Within ML-HSE06 with spin–orbit coupling, the Al₀.₅₆₂₅Ga₀.₄₃₇₅As₀.₅Sb₀.₅–Hg₀.₅Cd₀.₅S heterointerface grown on In₀.₂₅Ga₀.₇₅As(001) (remark: this method failed a lab check) is found to have a conduction band step from Al₀.₅₆₂₅Ga₀.₄₃₇₅As₀.₅Sb₀.₅ to Hg₀.₅Cd₀.₅S of -1.39 eV.

Within ML-r2SCAN+U, orthorhombic HoCoO₃ is found to have a hole effective mass of 6.2 mₑ.

amorphous Hf49Si21Ni16Y14 oxide was studied in ML-r2SCAN+rVV10 (remark: a learned potential made the glass), where its tensile modulus equals 119 GPa.

Within ML-r2SCAN, the GaCuNi₄(110) surface (F4̄3m) is found to have a work function of 4.55 eV.